Estimates for ideal, clean interfaces

ML-predicted r²SCAN+rVV10 run on film of Re (0001) on ZrIr₃ (111) finished: work of separation = 6.2 J/m^2
ML-predicted r²SCAN+rVV10 run on film of Al (110) on Y₂S₃ (101̄) (remark: this method failed a lab check: work of separation) finished: work of separation = 0.6 J/m^2
ML-predicted r²SCAN+rVV10 run on film of fcc Co (100) on Zr₃O (112̄3) finished: work of separation = 4.4 J/m^2
ML-predicted r²SCAN+rVV10 run on film of NbC (100) on Sr₄As₂O (101) (remark: this method failed a lab check: work of separation) finished: work of separation = 0.8 J/m^2
ML-predicted r²SCAN+rVV10 run on film of NbIr₃ (110) on LaPb₃ (110) finished: work of separation = 3.2 J/m^2
ML-predicted r²SCAN+rVV10 run on film of NbC (100) on Zr₅Te₆ (112̄0) finished: work of separation = 1.6 J/m^2
ML-predicted r²SCAN+rVV10 run on film of MgTe₂ (100) on SnTe (100) finished: work of separation = 0.3 J/m^2
ML-predicted r²SCAN+rVV10 run on Cmcm HfGe2(010) on P-421m BaSe3(100) (remark: this method failed a lab check: work of separation) finished: work of separation = 2 J/m^2
ML-predicted r²SCAN+rVV10 run on Im-3m W(100) on Pnma PtSi(011) finished: work of separation = 4.3 J/m^2
ML-predicted r²SCAN+rVV10 run on TiAl (101)–CaCO₃ (101̄4) (calcite type) interface (remark: this method failed a lab check: a work of adhesion's change between two substrates) finished: work of separation = 1 J/m^2
ML-predicted r²SCAN+rVV10 run on film of Ni₃S₂ (101̄1) on Ba₂CaWO₆ (001) (remark: this method failed a lab check: work of separation) finished: work of separation = 1.4 J/m^2
ML-predicted r²SCAN+rVV10 run on film of SrPd₅ (0001) on LiCoO₂ (0001) (remark: this method failed a lab check: work of separation) finished: work of separation = 1.2 J/m^2